Surrogate-model predictions

{"compound": "Cs₂TeBr₆(111) on LaNbO₄(221̄)", "method": "ML-estimated r2SCAN+rVV10", "work of separation [J/m²]": 0.42}
{"compound": "TbZn(111) on Ni₂In₃(0001)", "method": "ML-estimated r2SCAN+rVV10", "work of separation [J/m²]": 2.61}